## Y5Pb (space group P-62m)
ML-r²SCAN results
daylight through a 10 nm film: 25.9 %